* CdRb2GeSe4 in P63/mmc, temperature: 300: ML-r2SCAN+rVV10 mean lattice thermal conductivity with one isotope of each element at 300 K by the Boltzmann equation in r2SCAN 0.6 W/(m K)
* Si20.3Y10.5Al4.3Zn1.1O63.8 glass: ML-r2SCAN with HSE06's shift (remark: a learned potential made the glass; this method failed a lab check) predicted Tauc gap 6.3 eV
* Nd2GeF2 in P-3m1: ML-r2SCAN+rVV10 bulk modulus 85 GPa
* Ta–Si–O–N glass (19.6 at.% Ta, 14.8 at.% Si, 39.3 at.% O and 26.2 at.% N): ML-r2SCAN (remark: a learned potential made the glass) predicted gap with tail states 2.4 eV